Estimates, from a fitted model

Columns: ML-estimated Debye temperature θ_D [kelvin]; ML-estimated elastic modulus [GPa]; ML-estimated formation enthalpy [eV/atom]; ML-estimated bulk modulus K [GPa]
Y2AsO4(PO4) = 525 164 -3.06 145
GdOsSn2 = 233 122 -0.44 102
BeSnAs2 (beryllium tin arsenide) = 347 103 -0.19 70
B2PW5 [I4/mcm, tetragonal] = 407 395 -0.27 333
In4Te5 = 155 35.6 -0.41 26.5
intermetallic GdYb2Ni9 [P63/mmc, hexagonal] = 304 148 -0.34 136
Pt3Bi4Se2 (platinum bismuth selenide) = 179 84 -0.38 101
LaHg3B (lanthanum mercury boride) = 153 61 -0.34 70
Sr2P3Pd = 300 95 -1.03 69
Zn0.2Mg2.8Sb1.4925Bi0.4975Te0.01 = 205 39.4 -0.44 42.7
NaAgS (sodium silver sulfide) = 255 50.1 -0.70 44.8
Er2Al2As3Sb = 269 81 -0.90 72
intermetallic Hf0.02Ta0.98 [Im-3m, cubic] = 254 180 -0.04 195
KLi4As2 (potassium lithium arsenide) = 336 47.4 -0.72 26.7
intermetallic ZrIn5Co = 245 108 -0.27 87
Ti4Rh2S (titanium rhodium sulfide) [Fd-3m, cubic] = 347 192 -0.90 186